Estimates from a network trained on simulations for possibly hypothetical materials (not first-principles results):

Task: estimate the ML-r2SCAN+rVV10 result for monoclinic C₂H₁₀As₂Hf₂O₄ [C2/c] (remark: without LO-TO splitting).
Answer: top zone-centre optical mode 3340 cm-1

Task: estimate the ML-r²SCAN result for monoclinic InNi₆Zr₂ [C2/m].
Answer: plasma energy ħω_p 3.06 eV

Q: What does ML-r2SCAN+rVV10 give for amorphous B79S12La9 oxide (remark: a learned potential made the glass)?
A: The Young's modulus E is 41.0 GPa.

Task: estimate the ML-r²SCAN result for SrMgRh2 [R-3m].
Answer: E_form -0.28 eV/atom

Task: estimate the ML-r2SCAN+rVV10 result for ScAl₃(111) (Pm3̄m) grown on SrMg₂N₂(101̄1) (P3̄m1), fit 3 (remark: this method failed a lab check).
Answer: ideal work of separation (W_sep) 1.01 J/m²

Q: What does ML-r²SCAN give for Ba4Al8CuNi2Pt [P4/mmm]?
A: The bulk modulus B0 is 46.5 GPa.

Q: What does an ML model of a dielectric-dependent hybrid + spin-orbit coupling give for β-Sc2O3/β-Al0.75Ga1.25O3 on β-Ga2O3(−201) (remark: this method failed a lab check)?
A: The electron barrier from β-Sc₂O₃ into β-Al₀.₇₅Ga₁.₂₅O₃ is -0.70 eV.

Q: What does ML-r2SCAN with HSE06 band edges give for a vacant As site (Va_As) in rhombohedral LaAsO₃ [R3m] (remark: further charges may be stable)?
A: The (0/+) thermodynamic transition level above the valence band edge is 1.57 eV.

Task: estimate the ML model of a dielectric-dependent hybrid + spin-orbit coupling result for SrTiO3/SrZr0.5Hf0.5O3 on Ba0.5Sr0.5Sn0.25Ge0.75O3(001) (remark: this method failed a lab check).
Answer: hole barrier from SrTiO₃ into SrZr₀.₅Hf₀.₅O₃ 0.78 eV

Q: What does ML-r²SCAN give for monoclinic ordered Sr₀.₈₇₅Ca₀.₁₂₅CuSO [Cm]?
A: The bulk modulus B0 is 78 GPa.

Q: What does ML-r2SCAN+rVV10 give for orthorhombic PdAg₂S₂ [Cmc2₁]?
A: The isotopically pure average lattice thermal conductivity at 300 K (r2SCAN, BTE) is 0.79 W/m·K.

Q: What does ML-r2SCAN with HSE06 band edges give for N on S's site in ZnBe2S3 [Cc] (remark: further charges may be stable)?
A: The (-/0) thermodynamic transition level above the valence band edge is 0.37 eV.

Task: estimate the ML-r2SCAN+rVV10 result for triclinic ordered AlTe₀.₅S₂.₅ [P1] (T = 300 K).
Answer: phonon thermal conductivity of the isotopically pure crystal 2.47 W/m·K

Task: estimate the ML-r²SCAN result for the (001) surface of CaCu12 [I4/mmm].
Answer: electron work function 3.84 eV

Q: What does ML-r²SCAN give for cubic Th₂C [Fd3̄m]?
A: The bulk modulus B0 is 80 GPa.

Q: What does ML-r2SCAN+rVV10 give for a-Si₀.₅₇C₀.₄₃ (density 1.963 g/cm³) (remark: a learned potential made the glass)?
A: The formation energy relative to the pure elements is 0.40 eV/atom.